Estimates from a network trained on simulations for materials that may not exist (not simulated directly):

When I in Ag at 600 K is calculated with ML-r²SCAN, the ΔG_seg at grain boundaries is -0.6 eV.